KCu₃F₇ in #15, temp. 300 K; ML-r²SCAN; median MFP of heat-carrying phonons: 4 nm
Sr2CoUO6 in P21/c, at 300 K; ML-r2SCAN+U; median MFP of heat-carrying phonons: 21 nm